Task: estimate the ML-DFT-r2SCAN result for spinel zinc rhodium oxide.
Answer: ε_ionic 3.33

Q: What does ML-r²SCAN and r²SCAN+rVV10 give for monoclinic Br8Cs2Hg2Pd [C2/m]?
A: The ε_ionic is 4.05.

Task: estimate the ML-DFT-r2SCAN result for orthorhombic AuHO2 [Pmn2_1].
Answer: ε_ionic 2.13

Q: What does ML-DFT-r2SCAN give for triclinic BaBiLaO6Sr [P-1]?
A: The ε_ionic is 17.6.

Task: estimate the ML-DFT-r2SCAN result for Ag3GeF7 [Cm].
Answer: ε_ionic 7.5

Task: estimate the ML-DFT-r2SCAN result for orthorhombic La2O4Sr [Pnma].
Answer: ε_ionic 26.1

Q: What does ML-DFT-r2SCAN give for monoclinic GeHg2P4Si [C2/m]?
A: The ε_ionic is 4.6.

Q: What does ML-r²SCAN and r²SCAN+rVV10 give for triclinic Al5BeGa9Se9Te7 [P-1]?
A: The ε_ionic is 2.31.

Q: What does ML-DFT-r2SCAN give for Ca2ZnSbAs [P21/m]?
A: The ε_ionic is 8.0.

Task: estimate the ML-DFT-r2SCAN result for monoclinic ClFO2Pb [P2_1/m].
Answer: ε_ionic 21.6

Q: What does ML-DFT-r2SCAN give for orthorhombic Ca4F24HfZr3 [Pnnm]?
A: The ε_ionic is 5.8.

Q: What does ML-r²SCAN+rVV10 and PBEsol+U give for trigonal Co2MnO6P6S6 [P-3m1]?
A: The ε_ionic is 2.29.

Q: What does ML-DFT-r2SCAN give for Zn5Cd2InGa3O13 [P3m1]?
A: The ε_ionic is 6.7.

Q: What does ML-DFT-r2SCAN give for MgAuP3 [C2/m]?
A: The ε_ionic is 2.88.

Q: What does ML-DFT-r2SCAN give for monoclinic Ba2BiInO6 [C2/m]?
A: The ε_ionic is 16.3.

Task: estimate the ML-r²SCAN+U and HSE06 result for triclinic CaO12Ti4Y3 [P1].
Answer: ε_ionic 19.1

Q: What does ML-PBEsol+U give for rhombohedral La7O30Te7 [R-3]?
A: The ε_ionic is 16.9.

Q: What does ML-r²SCAN and r²SCAN+rVV10 give for triclinic AgAlS4Zn2 [P-1]?
A: The ε_ionic is 2.74.

Q: What does ML-DFT-r2SCAN give for tetragonal FMgPRa [P4/nmm]?
A: The ε_ionic is 7.9.

Q: What does ML-r²SCAN+rVV10 and HSE06 give for monoclinic Ni(IO3)2·4H2O [P2_1/c]?
A: The ε_ionic is 3.54.

Q: What does ML-DFT-r2SCAN give for tetragonal nickel(II) fluoride [P4_2/mnm]?
A: The ε_ionic is 2.54.

Q: What does ML-r²SCAN+U and HSE06 give for tetragonal potassium vanadyl phosphate [P4/n]?
A: The ε_ionic is 3.57.

Q: What does ML-r²SCAN and HSE06 give for Li6Zr6HCl18 [P1]?
A: The ε_ionic is 4.21.

Q: What does ML-DFT-r2SCAN give for Ca4Ta2InGaO12 [R3]?
A: The ε_ionic is 21.7.

Task: estimate the ML-DFT-r2SCAN result for tetragonal MoO6Sc2 [P4_2/mnm].
Answer: ε_ionic 49

Q: What does ML-DFT-r2SCAN give for BeCrO4 [C2/m]?
A: The ε_ionic is 3.15.

Q: What does ML-DFT-r2SCAN give for monoclinic LiSe2Y [C2/c]?
A: The ε_ionic is 13.9.

Task: estimate the ML-r²SCAN and r²SCAN+rVV10 result for Tl2Au2P2Se6 [C2/m].
Answer: ε_ionic 9.0

Q: What does ML-r²SCAN+U and HSE06 give for triclinic ClMnO6SmZr2 [P-1]?
A: The ε_ionic is 15.5.

Task: estimate the ML-DFT-r2SCAN result for monoclinic sodium lanthanum oxide [P2_1/c].
Answer: ε_ionic 14.5

Task: estimate the ML-DFT-r2SCAN result for monoclinic F6ReSn [C2].
Answer: ε_ionic 12.6

Task: estimate the ML-r²SCAN+U and HSE06 result for monoclinic CoMgO6Sr3 [C2/c].
Answer: ε_ionic 8.3